Learned estimates of DFT results.

PtGe₂/Si(111), with Pt segregated at the interface by ML-DFT (r2SCAN) -> interface energy 0.0 J/m²
Cs₄O₈SSe(110) surface (space group No. 91) by ML-DFT (r2SCAN) -> ionization energy 4.5 eV
Ge₂LiNi₂Sr (space group No. 164) by ML-DFT (r2SCAN) -> phonon-limited resistivity at 300 K 18 μΩ cm
Fe₄GeSi (space group No. 129) by ML-DFT (r2SCAN) -> formation energy -0.1 eV per atom
amorphous Si₀.₂₈Te₀.₅₉S₀.₁₃ by ML-DFT (r2SCAN) (remark: a learned potential made the glass) -> static dielectric constant 11
Ba in Cu at 450 K by ML-DFT (r2SCAN) -> free energy of segregation to grain boundaries -2.3 eV
O₆RhSr₂Ta (space group No. 87), Fᵢ, defect formation energy minimized over growth conditions by ML-r2SCAN with HSE06 band edges (remark: further charges may be stable) -> formation energy with Fermi level in mid gap 2.4 eV
BaO₈P₂Zn₂ (space group No. 148), Al_Zn, defect formation energy minimized over growth conditions by ML-r2SCAN with HSE06 band edges (remark: further charges may be stable) -> formation energy with Fermi level in mid gap -0.1 eV
1L-SnSe on a NbN(100) electrode by ML-r2SCAN+rVV10 with HSE06 band edges (remark: this method failed a lab check) -> electron barrier 0.3 eV
GeNb₂ (space group No. 139) by ML-DFT (r2SCAN) -> formation energy -0.3 eV per atom
TiAl(101) deposited on SrF₂(110) by ML-r2SCAN+rVV10 with HSE06 band edges -> electron barrier 2.5 eV
Ba₃Cl₃₀F₁₀Nb₄Ra₉ (space group No. 4) by ML-DFT (r2SCAN) -> formation energy -2.9 eV per atom